Values estimated by a neural network for possibly hypothetical materials:

* Ti3SnC4(310) surface [Pm-3m]: ML-BEEF-vdW, on RPBE's structures E_ads of CO (BEEF-vdW) -1.22 eV
* non-crystalline Co69Ge19Cr12: ML-r²SCAN (remark: a learned potential made the glass; the modulus is about 15% above a fully relaxed glass's) Young's modulus of elasticity 139 GPa
* Ag2MgGeS4 [I-4], antisite Ag on the Mg sublattice: ML-r2SCAN with HSE06 band edges (remark: further charges may be stable) acceptor ionization energy (0/-1) 0.77 eV
* TiTaN2 [Pnma]: ML-r²SCAN room-temperature resistivity 51 μΩ-cm
* K2NaAlO3(001) surface [P-1], from the bulk band edges: ML-r²SCAN ionization energy 3.44 eV
* La8Th3Ag8Sn3Au2 [P6_3/mmc]: ML-r²SCAN rigidity modulus 24.8 GPa
* LaYO3/BiLuO3 on SrHfO3(001): an ML model of a dielectric-dependent hybrid+SOC (remark: this method failed a lab check) conduction band step from the first layer to the second layer -2.44 eV
* amorphous Al58Ba33Nb9 oxide: ML-r2SCAN+rVV10 (remark: a learned potential made the glass) formation energy E_f -3.22 eV per atom
* In0.1875Al0.75Ga0.0625As–In0.25Al0.25Ga0.5As0.9375Sb0.0625 heterointerface, pseudomorphic on GaAs(001): ML-HSE06+SOC (remark: this method failed a lab check) valence band step from the second layer to the first layer -0.44 eV
* GaAs–In0.6875Al0.3125As0.125P0.875 heterointerface, pseudomorphic on GaAs(001): ML-HSE06+SOC (remark: this method failed a lab check) valence band step from the second layer to the first layer 0.45 eV
* YPd4Ga5 [P4/mmm]: ML-r²SCAN Drude plasma energy ħΩ_p 5.79 eV
* amorphous SiO2/HfO2 with an oxide layer of V, at 3.6×10¹⁴ cations/cm²: ML-r²SCAN (remark: a learned potential made the glass; this method failed a lab check; the HfO2 is largely crystalline) shift in threshold voltage -0.233 V
* Rb2SnTe4(11-1) surface [C2/m], from the bulk band edges: ML-r2SCAN+rVV10 ionization energy 4.43 eV
* ZrIr6Sn4 [P-6m2]: ML-r²SCAN bulk modulus 201 GPa
* Ag (111)/ML MoSe2: ML-r2SCAN+rVV10 with HSE06 band edges (remark: this method failed a lab check) E_c − E_F at the interface 0.46 eV
* glassy 55Al2O3–25La2O3–20Ta2O5 (mol%): an ML model of a learned potential volumetric mass density 5.25 g/cm^3
* Ca-doped Cu at 500 K: ML-r²SCAN segregation free energy at grain boundaries (ΔF_seg) -1.39 eV
* LiCu2Sn [Fm-3m]: ML-PBEsol+SOC room-temperature resistivity 6.9 μΩ-cm
* Au(001) on MgSiN2(010) (β-NaFeO2 structure): ML-r2SCAN+rVV10 with HSE06 band edges E_c − E_F at the interface 3.33 eV
* Cs2LiAu3(CN)6 [P63/mmc]: ML-r²SCAN low-frequency dielectric constant 5.47
* TiWSe2O8 [C2/c]: ML-HSE06, on the structure from r2SCAN+rVV10 optical dielectric constant ε_∞ calculated with HSE06 4.52
* Ca(111) on AlF3(10−10) (rhombohedral trifluoride structure): ML-r2SCAN+rVV10 with HSE06 band edges E_c − E_F at the interface 2.45 eV
* MgRhPtAl [F-43m]: ML-r²SCAN formation energy per atom -0.95 eV per atom
* amorphous Te11Se89: ML-r2SCAN+rVV10 (remark: a learned potential made the glass) formation energy E_f 0.10 eV per atom
* RbMg2PaN6 [Cmcm]: ML-r²SCAN formation energy per atom -0.74 eV per atom
* orthorhombic TaNi3 (001) grown on hexagonal Hf3Al3C5 (0001): ML-r2SCAN+rVV10 (remark: this method failed a lab check) W_sep 3.81 J m-2
* glassy 35.6Y2O3–51.9ZrO2–12.6La2O3 (mol%): ML-r2SCAN+rVV10 (remark: a learned potential made the glass) volumetric mass density 5.46 g/cm^3
* SiGe (Ge content 56.25%)–SiGe (Ge content 25%) heterointerface, pseudomorphic on Si0.5Ge0.5(001): ML-HSE06+SOC (remark: this method failed a lab check) valence band step from the second layer to the first layer 0.21 eV
* Fm-3m Pt(100) on Fm-3m LiBr(110): ML-r2SCAN+rVV10 with HSE06 band edges (remark: this method failed a lab check) E_c − E_F at the interface 3.20 eV
* Ni5SnO6 [P-3m1], (0001) surface: ML-r2SCAN+rVV10 ionization energy 4.71 eV
* a-SiO2/a-HfO2 heterostructure with a ternary oxide interlayer of 75 cation% V and 25 cation% Cs: ML-r²SCAN (remark: a learned potential made the glass; this method failed a lab check; the HfO2 is largely crystalline) shift in threshold voltage -0.878 V
* Sr2Y3Sc2HO9 [P-62m], at 300 K: ML-r²SCAN lattice thermal conductivity κ_pure of isotopically pure material 4.1 W/m-K